Learned estimates of DFT results for real and hypothetical materials:

ML-r2SCAN run on rhombohedral Na3LiAg4Cl8 in R-3m, no. 166 finished: formation energy = -1.4 eV/atom